Estimates, from a fitted model

# ML-estimated static dielectric constant ε_s; ML-estimated melting temperature T_m [K]; ML-estimated mean atomic volume [Å³ per atom]
cerium titanium niobium oxide CeTiNbO6 = 38.4, 2000, 12.79
Sr2DyNbO6 = 28.8, 2700, 14.10
DyScSe3 = 20.9, 1700, 23.9
CaGeHf2O6 = 23.5, 2000, 12.93
HIORb2 = 6.0, 680, 29.2
Sr4ErNbAs4O18 = 11.3, 1600, 14.56
rhenium tungsten oxide Re2WO6 = 31.8, 1800, 11.12
lutetium zinc oxide LuZn2O4 = 11.2, 1900, 12.46
Hf2Te3WO13 = 27.5, 1300, 14.09
Ba2MgGe2S7 = 9.0, 1300, 26.3
FeSbO3F2 = 11.3, 1200, 12.51
calcium titanium aluminum selenide CaTi3AlSe6 = 15.5, 1600, 20.9
CaCS3 = 9.9, 940, 20.8
AuCl2.4F0.6 = 5.0, 400, 24.5
BrN = 4.48, 240, 28.0
YbZrSbO6 = 17.8, 2200, 12.41